ordered Zn0.5Cd0.5Te0.5Se0.5 (space group R3m) was studied in ML-r2SCAN+rVV10, where its magnetic moment equals 0.00 μB per atom.